Approximate values from a learned model for possibly hypothetical materials (not first-principles results)

C11H16NO5P [P21], O migration by the interstitial mechanism, charge: 1, path: the easiest by ML-HSE06 on a learned potential's paths → diffusion barrier 0.74 eV
Al0.6875Ga0.3125As0.5625Sb0.4375/In0.4375Al0.5625As0.875Sb0.125 heterojunction, (001) orientation, at the in-plane lattice constant of InP by ML-HSE06+SOC (remark: this method failed a lab check) → CBM of the second layer relative to the first layer -0.43 eV
1L-PtSe2/nickel(111) interface by ML-r2SCAN+rVV10 with HSE06 band edges (remark: this method failed a lab check) → Schottky barrier to the conduction band 1.12 eV
1L-WS2/molybdenum disilicide (110) interface by ML-r2SCAN+rVV10 → ideal work of separation (unrelaxed) 0.65 J m⁻²